Please note that all values here are machine-learned estimates of the indicated method's results, not actual calculations or measurements. Some random noise has been added.

Checked the ML-r2SCAN film-substrate work of separation (including relaxation, with the impurity remaining on the surface where it is more stable) for the Pd (111)/baddeleyite-type HfO2 (111) boundary decorated with 10.3 atoms/nm² of nitrogen (remark: not checked against measurements) and got 0.1 J/m².
ML-r2SCAN+rVV10 | the RuAl (110)-on-YOF (0001) interface carrying an amount of nitrogen equivalent to 0.38 ML (remark: this method failed a lab check: a work of adhesion's change between two substrates) | relaxed adhesion energy (work per area to split the interface, minimized over which surface keeps the impurity) | 0.5 J/m²
Entry for the Sb (0001)/W2B (101) stack with sulfur at 5.9 atoms per nm² between the layers (remark: this method has passed no lab check, and failed one on pairs that react): ML-r2SCAN+rVV10 interfacial work of separation (both surfaces relaxed, impurity retained by the one that binds it more strongly) = 0.4 J/m².
Next is the Cr (110)/rock salt-type TaN (001) junction incorporating an amount of nitrogen equivalent to 1/2 ML (remark: this method has passed no lab check, and failed one on pairs that react), where ML-r2SCAN+rVV10 puts the work of separation (relaxed separated slabs minus the joined interface, per unit area, with the impurity on its preferred side) at about 2.9 J/m².
Density functional theory with ML-r2SCAN puts the relaxed separation work (lower of the values for leaving the impurity on the film or on the substrate) for Sn (100) bonded to LiF (001) with oxygen at a dose of 9.9e14 cm^-2 in between (remark: not checked against measurements) at 0.3 J/m².
